Machine-learning estimates, not calculations

ML-estimated r²SCAN+rVV10 predicts that γ′-Cu3Al (100)/hexagonal Tm (10-10) has a work of separation per unit area of 2.92 J m-2.
ML-estimated r²SCAN+rVV10 predicts that tetragonal ZnGeP2 (101)/orthorhombic RuAs2 (001) has a work of separation per unit area of 1.58 J m-2.
ML-estimated r²SCAN+rVV10 predicts that zinc-blende BeTe (111)A/trigonal La2O3 (01-11) has a work of separation per unit area of 1.22 J m-2.
ML-estimated r²SCAN+rVV10 predicts that orthorhombic SrBi2Ta2O9 (100)/tetragonal ZnSnP2 (100) has a work of separation per unit area of 1.26 J m-2.
ML-estimated r²SCAN+rVV10 predicts that tetragonal Sn (100)/pyrite-type CuS2 (110) has a work of separation per unit area of 0.88 J m-2.
ML-estimated r²SCAN+rVV10 predicts that I4/mmm TaNi2(001) on I4/mmm Sr2TiO4(001) (remark: this method failed a lab check: work of separation) has a work of separation per unit area of 1.23 J m-2.
ML-estimated r²SCAN+rVV10 gives cubic HfW2 (100)/hexagonal GaN (11-20) (remark: this method failed a lab check: work of separation) a work of separation per unit area of 3.7 J m-2.
ML-estimated r²SCAN+rVV10 gives orthorhombic MoO3 (100)/cubic SrTiO3 (110) a work of separation per unit area of 0.36 J m-2.
ML-estimated r²SCAN+rVV10 gives rhombohedral B (10-11)/tetragonal TeO2 (101) a work of separation per unit area of 3.06 J m-2.
ML-estimated r²SCAN+rVV10 predicts that Rh(001) on B-ended TiB2(0001) (aluminium diboride structure) (remark: this method has passed no lab check, and failed one on pairs that react) has an interface separation energy of 5.77 J m-2.
ML-estimated r²SCAN+rVV10 predicts that orthorhombic Y4C5 (010)/orthorhombic Nb3B4 (101) has a work of separation per unit area of 3.74 J m-2.
ML-estimated r²SCAN+rVV10 gives K(110) on MoO3(100) (molybdite structure) (remark: this method failed a lab check: a work of adhesion's change between two substrates) an interface separation energy of 2.19 J m-2.
ML-estimated r²SCAN+rVV10 predicts that Fm-3m Co2FeAl(110) on P4/nmm LaOBr(001) (remark: this method failed a lab check: work of separation) has a work of separation per unit area of 0.36 J m-2.
ML-estimated r²SCAN+rVV10 gives C2/c Cu6Sn5(100) on R-3 Mo3Te4(11-20) a work of separation per unit area of 0.96 J m-2.
ML-estimated r²SCAN+rVV10 gives orthorhombic LaRh (010)/rhombohedral RbHoSe2 (11-20) (remark: this method failed a lab check: work of separation) a work of separation per unit area of 1.01 J m-2.
ML-estimated r²SCAN+rVV10 predicts that hexagonal VP (10-10)/tetragonal SrGa4 (112) has a work of separation per unit area of 1.64 J m-2.
ML-estimated r²SCAN+rVV10 predicts that cubic LaPb3 (110)/ε-ZnO2H2 (001) (remark: this method failed a lab check: work of separation) has a work of separation per unit area of 1.05 J m-2.
ML-estimated r²SCAN+rVV10 predicts that cubic LaRu2 (100)/cubic CoSi2 (110) has a work of separation per unit area of 3.71 J m-2.
ML-estimated r²SCAN+rVV10 predicts that cubic Ir (100)/cubic ThN (100) has a work of separation per unit area of 3.94 J m-2.
ML-estimated r²SCAN+rVV10 predicts that L12 ThRh3 (111)/hexagonal Dy (0001) has a work of separation per unit area of 3.51 J m-2.
ML-estimated r²SCAN+rVV10 predicts that cubic BaZrO3 (100)/cubic MgSe (100) has a work of separation per unit area of 0.79 J m-2.
ML-estimated r²SCAN+rVV10 predicts that CrB-type NiB (010)/cubic TiN (100) has a work of separation per unit area of 3.02 J m-2.
ML-estimated r²SCAN+rVV10 predicts that hexagonal Mo2GaC (0001)/cubic Cu3Au (110) has a work of separation per unit area of 4.02 J m-2.
ML-estimated r²SCAN+rVV10 gives monoclinic ZrTe3 (001)/cubic ZnGa2O4 (100) (remark: this method failed a lab check: work of separation) a work of separation per unit area of 0.38 J m-2.
ML-estimated r²SCAN+rVV10 predicts that R-3m B13C2(01-12) on Fm-3m SrCl2(111) (remark: this method failed a lab check: work of separation) has a work of separation per unit area of 0.87 J m-2.
ML-estimated r²SCAN+rVV10 predicts that R3m InSe(0001) on P4/nmm Ba2OTe(001) has a work of separation per unit area of 0.29 J m-2.
ML-estimated r²SCAN+rVV10 gives orthorhombic SrHfO3 (001)/palmierite-type Ba3V2O8 (01-12) a work of separation per unit area of 1.24 J m-2.
ML-estimated r²SCAN+rVV10 predicts that tetragonal MnPd (101)/AlB2-type ThNi2 (10-11) has a work of separation per unit area of 3.42 J m-2.
ML-estimated r²SCAN+rVV10 gives hexagonal YCu5 (10-10)/orthorhombic BaPd (010) a work of separation per unit area of 1.5 J m-2.
ML-estimated r²SCAN+rVV10 predicts that cubic Fe (100)/orthorhombic Bi2O2S (011) (remark: this method failed a lab check: work of separation) has a work of separation per unit area of 1.83 J m-2.
ML-estimated r²SCAN+rVV10 predicts that triclinic In4Sn3O12 (01-1)/hexagonal Sc2O2S (0001) has a work of separation per unit area of 1.97 J m-2.
ML-estimated r²SCAN+rVV10 predicts that orthorhombic YSi (001)/cubic SrF2 (110) (remark: this method failed a lab check: work of separation) has a work of separation per unit area of 0.92 J m-2.